Estimated by a model fitted to DFT

VTc(110)/Ni<sub>3</sub>B(010) interface
functional: ML-r2SCAN+rVV10
work of separation: 5.17 J/m²

Er(0001)/orthorhombic BaTiO<sub>3</sub>(100) interface
functional: ML-r2SCAN+rVV10
remark: this method failed a lab check: work of separation
work of separation: 3.02 J/m²

NiGe(001)/ZrSe<sub>3</sub>(001) interface
functional: ML-r2SCAN+rVV10
remark: this method failed a lab check: work of separation
work of separation: 0.68 J/m²

ZrTe(10-11)/CaPtF<sub>6</sub>(01-12) interface
functional: ML-r2SCAN+rVV10
remark: this method failed a lab check: work of separation
work of separation: 4.76 J/m²

NdScO<sub>3</sub>(100)/AlGaAs<sub>2</sub>(100) [zincblende (110)] interface
functional: ML-r2SCAN+rVV10
work of separation: 1.91 J/m²

Pm-3m TbHg(100) on Pbcn FeAl3Si2(001)
functional: ML-r2SCAN+rVV10
work of separation: 2.89 J/m²

Pt(100)/Sc<sub>5</sub>Si<sub>3</sub>(10-10) interface
functional: ML-r2SCAN+rVV10
work of separation: 5.39 J/m²

ZrB<sub>2</sub>(11-20)/Sn(101) interface
functional: ML-r2SCAN+rVV10
work of separation: 2.48 J/m²

Nb<sub>2</sub>C(100)/MnTiO<sub>3</sub>(0001) interface
functional: ML-r2SCAN+rVV10
remark: this method failed a lab check: work of separation
work of separation: 2.55 J/m²

R3c BaB2O4(11-20) on Fm-3m BaF2(111)
functional: ML-r2SCAN+rVV10
work of separation: 0.64 J/m²

cubic TaN(100)/Ba<sub>2</sub>ZnSb<sub>2</sub>(010) interface
functional: ML-r2SCAN+rVV10
remark: this method failed a lab check: work of separation
work of separation: 1.02 J/m²

NbRh<sub>3</sub>(110)/Zr<sub>3</sub>Te(100) interface
functional: ML-r2SCAN+rVV10
work of separation: 4.31 J/m²

ScB<sub>12</sub>(110)/Au(110) interface
functional: ML-r2SCAN+rVV10
work of separation: 3.25 J/m²

I-42d MgSiAs2(001) on I-42m Cu2CdGeTe4(001)
functional: ML-r2SCAN+rVV10
work of separation: 0.8 J/m²

hexagonal Co(10-10)/Ba<sub>2</sub>NF(10-14) interface
functional: ML-r2SCAN+rVV10
remark: this method failed a lab check: work of separation
work of separation: 2.07 J/m²

Immm V3B4(110) on Fm-3m ThP(100)
functional: ML-r2SCAN+rVV10
work of separation: 2.42 J/m²